Surrogate-model predictions for possibly hypothetical materials.

Compound, Method, Φ(LuMg) − Φ(YSi₂) [eV]
Pm-3m LuMg(100) on I41/amd YSi2(001), ML-r2SCAN+rVV10, -1.29